Surrogate-model predictions

According to ML-predicted r2SCAN+rVV10, P42/mnm RuO2(110) on Fm-3m Pt(110) has a work of separation W<sub>sep</sub> of 1.99 J/m².

According to ML-predicted r2SCAN+rVV10, I4/mcm Co2B(101) on P-3m1 HfSe2(0001) (remark: this method failed a lab check: work of separation) has a work of separation W<sub>sep</sub> of 1.04 J/m².

At the ML-predicted r2SCAN+rVV10 level, the Th (110) (Fm-3m)/KTbS<sub>2</sub> (10-14) (R-3m) interface (remark: this method failed a lab check: work of separation) shows a work of separation W<sub>sep</sub> of 1.31 J/m².

According to ML-predicted r2SCAN+rVV10, the Ta<sub>2</sub>C (0001) (P-3m1)/GaAs (100) (F-43m) interface (remark: this method failed a lab check: work of separation) has a work of separation W<sub>sep</sub> of 3.12 J/m².